These calculated values have been blurred a little, so none is exact.

Method: approximate r2SCAN meta-GGA; property: unrelaxed interfacial separation energy per unit area; structure: crystalline TaTi on amorphous HfSiO4 with 2 O/nm² between them (remark: a learned potential made the glass); value: 1.4 J/m2.
For a vacancy of Si next to a vacancy of Si in diamond cubic Si (Fd-3m), the pair binding energy (positive means attraction) for neutral defects at the approximate HSE06 hybrid DFT level of theory is 2.14 eV.
If approximate PBE0 is used for the Al(Si)–V(O) pair in zircon-type ZrSiO4, the resulting (2+/+) level relative to the valence band maximum is 0.80 eV.
For the pair binding energy (positive means attraction) for neutral defects for the F(O)–Ta(Sn) pair in rutile SnO2, the approximate HSE06 hybrid DFT value is -0.26 eV.
In approximate r2SCAN meta-GGA, the grain boundary segregation free energy associated with Ba in Ag at 750 K is about -1.13 eV.
We report the approximate r2SCAN meta-GGA (−/2−) level relative to the valence band maximum for the Hf(Ge)–V(Ge) pair in alpha-quartz GeO2 (remark: Hf_Ge–v_Ge(-2) can rearrange into a lower defect) as about 3.20 eV.
With approximate r2SCAN with HSE06 band edges, the n-type Schottky barrier for the GaAs(110)/ScNiGa2 interface (remark: this method failed its lab check) is about 0.27 eV.
